formula; symmetry; method; C_abs/V of a small sphere in water (700–1350 nm) [μm²/μm³]
Sn13Bi4P2Se6S; F-43m, cubic; ML-r²SCAN+rVV10; 3.41
NiSc2Al3; P4/mmm, tetragonal; ML-r²SCAN; 5.25
ZrV3As2N2; P3m1; ML-r²SCAN; 4.31
Y4Pd12Ga; Im-3m, cubic; ML-r²SCAN; 4.31
V4NbPb; P4/mcc, tetragonal; ML-r²SCAN; 3.50
EuTa2S6; C2/c; ML-r²SCAN; 3.10
Ba2AlCu2Ge3Au2; P4/mmm, tetragonal; ML-r²SCAN; 7.36
Li2AlV3S8; C2/m, monoclinic; ML-r²SCAN; 5.06
V3AuC2; C2/m, monoclinic; ML-r²SCAN; 4.26
Ti3Pd12Ni; P4/mmm, tetragonal; ML-r²SCAN; 2.40
TiVMnZn; P4mm, tetragonal; ML-r²SCAN; 4.41
Ca2Ir4ZnAl3; P-4m2, tetragonal; ML-r²SCAN; 4.71